Output of a DFT surrogate for materials that may not exist (not first-principles results):

Compound & Symmetry & Theory & Result \\
\hline
CaCo₆CuB₅Pd₃ & Pmmm & ML-r2SCAN & mean sound speed 3.85 km s⁻¹ \\
PdAg₃Au₁₂ & P4/mmm & ML-r2SCAN & cohesive energy (E_coh) 3.43 eV/atom \\